| Formula | Symmetry | Theory | Imaginary part of the interband dielectric function at 0.5 eV |
|---|---|---|---|
| vanadium titanium selenide VTi3Se6 | R-3 | ML-r2SCAN | 20.1 |
| Ru-Mg-Al compound Ru6MgAl5 | Immm | ML-r2SCAN | 67 |